Rough figures, taken from calculations and perturbed at random.

Result for B migration by the vacancy mechanism in SiC (P63mc, 4H, on Si's site, paired with a vacancy of Si, charge -2, unpaired electrons: 3), approximate HSE06 level, energy of the highest-lying transition state in which the impurity atom moves: about 3.72 eV.
Going by approximate HSE06, the migration barrier height along [0 0 1] for Hf_i diffusion in α-quartz germanium dioxide (P3121, net charge +4) should be about 1.2 eV.
In this work, the E_bind (isolated defects minus complex) for neutral defects for As on N's site next to P on N's site in wurtzite GaN (P63mc) at the approximate HSE06 level is about -0.5 eV.
The approximate HSE06 E_bind (isolated defects minus complex) for neutral defects for a fluorine atom occupying an oxygen lattice site neighboring a strontium atom occupying a hafnium lattice site (F_O–Sr_Hf) in monoclinic hafnium oxide (remark: the host may rearrange around Sr_Hf(0)) is 4.59 eV.
The approximate HSE06 segregation energy from bulk In0.5Ga0.5As for nitrogen substituted for arsenic or phosphorus at the interface between In0.5Ga0.5As and the InP(001) substrate (1.43×10¹⁴ per cm²) is about -0.1 eV.
Entry for In0.5625Al0.4375As0.375Sb0.625/InAs on InAs(001): approximate HSE06+SOC VBM of In0.5625Al0.4375As0.375Sb0.625 relative to InAs = about 0.21 eV.
Approximate r2SCAN energy barrier for migration within the (0 0 1) plane for diffusion of the Cu_Zn-Vac_Zn complex in wurtzite zinc oxide (P63mc, doubly negative, unpaired electrons: 1): 0.93 eV.
The table lists the approximate r2SCAN charge-state transition level (+1/0) referenced to the VBM for Hf on Si's site next to S on O's site in α-quartz SiO2 (P3221) as 1.39 eV.
For the E_m (3D) of Al migration by the interstitial mechanism in CaF2 (Fm-3m, fluorite-type, charge +1), approximate r2SCAN yields 1.44 eV.
For the energy of the highest-lying transition state in which the impurity atom moves for Cu migration by the vacancy mechanism in Rh (Fm-3m, fcc, on Rh's site, paired with a vacancy of Rh), the approximate r2SCAN value is 0.3 eV.
The approximate LDA (VASP, on a learned potential's structure, mesh ang: 32) value of the E_seg per defect for the Ru (10-12) grain boundary with S at interstitial site 2 is -1.44 eV.
Note that the approximate r2SCAN ΔE (substituting for Si in Si0.75Ge0.25 atomic layer 2, relative to the main interface site) for a substitutional Zn impurity (Ge or Si site) at the Si0.75Ge0.25-on-Si(110) interface (1.19×10¹⁴ per cm²) (remark: the alloy is an ordered stand-in) is about 0.01 eV.
For GeI2 on BiITe, the CBM of GeI2 relative to BiITe at the approximate r2SCAN+rVV10 with HSE06 band edges level of theory is about 1.2 eV.
With exchange and correlation described by approximate r2SCAN, the charge-state transition level (+1/0) referenced to the VBM for a silicon atom occupying an aluminum lattice site neighboring an aluminum vacancy defect (Si_Al–Vac_Al) in theta-alumina (remark: the host may rearrange around Si_Al–v_Al(+1); the host may rearrange around Si_Al–v_Al(0)) is -0.07 eV.
Method: approximate r2SCAN; property: charge-state transition level (+3/+2) referenced to the VBM; structure: a tin atom occupying a hafnium lattice site neighboring a nitrogen interstitial defect (Sn_Hf–N_i) in baddeleyite-type hafnium oxide; value: 0.0 eV.
